H4 Li3 Rh1 Ru1 Si2 (space group I4$_{1}$/a, #88) / ML-r2SCAN meta-GGA / widest phonon gap: 888 cm-1
Ti4Mn2Tl12Pd3O31 (space group P-1) / ML-r2SCAN+SOC / conduction spin splitting coefficient α: 0.0000 eV Å
Ge1 Ni3 Si2 (space group Cc, #9) / ML-r2SCAN meta-GGA / Young's modulus: 196 GPa
Hg1 O26 Ta10 (space group P3m1, #156) / ML-r2SCAN meta-GGA / estimated band gap with spin-orbit coupling: 2.85 eV